Machine-learning estimates for known or invented materials (not calculations)

Formula  Space group  Case  Functional  Result
hexagonal Bi4Ni5ScMg2  P63/mcm, no. 193  -  ML-r2SCAN  reflectivity for light of wavelength 450 nm 50.3 %
tetragonal ZnCuLaCa  P4mm, no. 99  -  ML-r2SCAN  imaginary part of the interband dielectric function at 1.25 eV 22.5
tetragonal SrAuRuNiLa  P4/nmm, no. 129  -  ML-r2SCAN  −ε1/ε2 at 633 nm 0.14
orthorhombic ReAcLi2N4  Pmn21, no. 31  300 K  ML-r2SCAN  median phonon scattering time for heat-carrying modes 22.2 ps
Rb2AsOF5  I4mm  -  ML-r2SCAN shifted to the HSE06 gap  double refraction for 589 nm light 0.029
trigonal Mg12Ba2Ge7  P-3, no. 147  -  ML-r2SCAN  Poisson's ratio 0.184
monoclinic Pt2InSc5Gd4Sr  Pc, no. 7  -  ML-r2SCAN  reflectivity for light of wavelength 550 nm 50.8 %
tetragonal Ni3CoBi4  P4/mmm, no. 123  -  ML-r2SCAN  D_calc 11.3 g/cc